Estimated by a model fitted to DFT

[ML-predicted r²SCAN+rVV10] Be (0001) [P6_3/mmc]/LaYO3 (110) [Pnma] (remark: this method failed a lab check: work of separation): work of separation = 1.3 J/m²
[ML-predicted r²SCAN+rVV10] Fm-3m Ir(111) on Fm-3m ScB12(100): work of separation = 4.75 J/m²